Machine-learning estimates, not calculations

{"compound": "wurtzite gallium nitride", "space_group": "P6₃mc", "system": "Mg on the Ga site paired with the Ni interstitial (Mg_Ga–Niᵢ)", "method": "ML-predicted HSE06", "binding energy E_b (Fermi level at the conduction band minimum, energy released on pairing) [eV]": 0.31}
{"compound": "diamond (carbon)", "system": "Mg substitutional paired with the F interstitial (Mg_C–Fᵢ)", "method": "estimated HSE06", "binding energy E_b (Fermi level in the middle of the gap, energy released on pairing) [eV]": 2.17}
{"compound": "monoclinic hafnium oxide", "system": "S on the O site paired with Y on the Hf site (S_O–Y_Hf)", "method": "ML-predicted HSE06", "binding energy E_b ((S_O-Y_Hf)• formed from S_O•• + Y_Hf′, energy released on pairing) [eV]": 0.74}
{"compound": "wurtzite aluminum nitride", "system": "Ga on the N site paired with the Ni interstitial (Ga_N–Niᵢ)", "method": "ML-HSE06", "binding energy E_b ((Ga_N-Niᵢ)× formed from Ga_N× + Niᵢ×, energy released on pairing) [eV]": 1.17}
{"compound": "4H-silicon carbide", "system": "P on the Si site paired with the K interstitial (P_Si–Kᵢ)", "method": "estimated HSE06", "binding energy E_b (neutral defects, energy released on pairing) [eV]": 0.26}
{"compound": "alpha-Al2O3", "space_group": "R-3c", "system": "Li on Al's site next to interstitial Li", "method": "surrogate HSE06", "binding energy E_b ((Li_Al-Liᵢ)′ formed from Li_Al′′ + Liᵢ•, energy released on pairing) [eV]": 1.53}